Properties predicted by machine learning for real and hypothetical materials:

## hexagonal C6CoErP6 (space group P6_3/mmc)
ML-r2SCAN shifted to the HSE06 gap results
birefringence at long wavelengths: 0.043

## CdSiB2Rh2Se6S (space group P21/m)
ML-r2SCAN shifted to the HSE06 gap results
birefringence at long wavelengths: 0.237

## C18H38Cl4CrO4Mn2 (space group P-1)
ML-r2SCAN+rVV10 shifted to the HSE06 gap results
birefringence at long wavelengths: 0.039

## orthorhombic AsCaKO4 (space group Cmcm)
ML-r2SCAN shifted to the HSE06 gap results
birefringence at long wavelengths: 0.035

## orthorhombic LiS5Sr2U (space group Cmc2_1)
ML-r2SCAN shifted to the HSE06 gap results
birefringence at long wavelengths: 0.120

## triclinic As2MnS8Sr2 (space group P-1)
ML-r2SCAN+U shifted to the HSE06 gap results
birefringence at long wavelengths: 0.145

## monoclinic NbO4Sb (space group Pc)
ML-r2SCAN shifted to the HSE06 gap results
birefringence at long wavelengths: 0.124

## Tl2SnBr4 (space group Pbam)
ML-r2SCAN shifted to the HSE06 gap+SOC results
birefringence at long wavelengths: 0.058

## orthorhombic C2H6Cd3I6N2O2 (space group Pnnm)
ML-r2SCAN+rVV10 shifted to the HSE06 gap results
birefringence at long wavelengths: 0.058

## trigonal F6TcTl2 (space group P-31m)
ML-r2SCAN shifted to the HSE06 gap results
birefringence at long wavelengths: 0.0229

## AgThCl5 (space group C2/c)
ML-r2SCAN+rVV10 shifted to the HSE06 gap results
birefringence at long wavelengths: 0.073

## Zn3NiF8 (space group Ima2)
ML-r2SCAN shifted to the HSE06 gap results
birefringence at long wavelengths: 0.0181

## Na3HgZn2F9 (space group P-3m1)
ML-r2SCAN shifted to the HSE06 gap results
birefringence at long wavelengths: 0.0042

## PbBiO2(IO3) (space group Aem2)
ML-r2SCAN+rVV10 shifted to the HSE06 gap results
birefringence at long wavelengths: 0.095

## monoclinic Ca3Cl8Rb2 (space group C2/m)
ML-r2SCAN+rVV10 shifted to the HSE06 gap results
birefringence at long wavelengths: 0.0065

## triclinic C16H13BrO2S (space group P-1)
ML-r2SCAN+rVV10 shifted to the HSE06 gap results
birefringence at long wavelengths: 0.39